Q: What does ML-DFT (r2SCAN) give for Cs2LaCuF6 (#139)?
A: The electron effective mass along the c axis is 1.48 m0.